These calculated values have been blurred a little, so none is exact

monoclinic HfO₂ (#14), substitutional S impurity at the O site adjacent to a Hf vacancy; approximate HSE06 hybrid DFT (remark: the host may rearrange around S_O–v_Hf(+4); S_O–v_Hf(0) can rearrange into a lower defect; S_O–v_Hf can rearrange into a lower defect); transition level above valence band (+4/0): 2.16 eV
hexagonal GaN, substitutional Ca impurity at the Ga site adjacent to a substitutional Mn impurity at the Ga site; approximate HSE06 hybrid DFT; transition level below conduction band (+1/0): 2.4 eV